Estimates for ideal, clean interfaces

surrogate r²SCAN+rVV10 run on tetragonal NbP (101)/orthorhombic CaTi₂O₄ (001) interface finished: work of separation = 2.12 J m⁻²
surrogate r²SCAN+rVV10 run on In (101)/CuAl2-structured Ta₂Si (101) (remark: this method has passed no lab check, and failed one on pairs that react) finished: work of separation = 2.25 J m⁻²
surrogate r²SCAN+rVV10 run on tetragonal VNi₃ (101)/β-Mo₂N (101) interface finished: work of separation = 5.99 J m⁻²
surrogate r²SCAN+rVV10 run on CaFe2O4-type SrIn₂O₄ (100)/hexagonal WSe₂ (0001) interface finished: work of separation = 0.43 J m⁻²